ML estimates for possibly hypothetical materials.

ML-r²SCAN+rVV10 predicts that a (121)-oriented HLiTe surface in Pbca has an E_surf of 0.2 J/m2. ML-r²SCAN predicts that a (110)-oriented NiSr₃Yb surface in Pnma has an E_surf of 0.5 J/m2. ML-r²SCAN gives a (001)-oriented Al₃Au₅ surface in Amm2 an E_surf of 0.9 J/m2. ML-r²SCAN+rVV10 predicts that the (102) surface of NaNb3O8 in P21/m has an E_surf of 0.9 J/m2. ML-r²SCAN gives a (010)-oriented InMg₂Mn₂ surface in C2/c an E_surf of 1.0 J/m2. ML-r²SCAN predicts that a (331)-oriented FeIn₂Ni surface in Fm3̄m has an E_surf of 1.0 J/m2. ML-r²SCAN+rVV10 predicts that a (010)-oriented HfSe₄Ta surface in P2/m has an E_surf of 0.3 J/m2. ML-r²SCAN predicts that a (210)-oriented NaCl-type potassium hydride surface has an E_surf of 0.3 J/m2. ML-r²SCAN gives the (112) surface of Cu24Hf7Sn in I4/mmm an E_surf of 1.9 J/m2. ML-r²SCAN predicts that a (104)-oriented Ni₉RhV₂ surface in P4/mmm has an E_surf of 2.3 J/m2. ML-r²SCAN predicts that a (0001)-oriented C₂Pb₄Ta₃ surface in R3̄m has an E_surf of 0.1 J/m2. ML-r²SCAN+U predicts that a (100)-oriented F₄NiZn surface in Cmmm has an E_surf of 0.7 J/m2.